orthorhombic CsLaMgSe₃ (Cmcm) by ML-r2SCAN+rVV10 → E_f -1.86 eV per atom
orthorhombic Ba₁₅AgCu₈W₈O₄₈ (Pmm2) by ML-r2SCAN+U → estimated electronic band gap 0.58 eV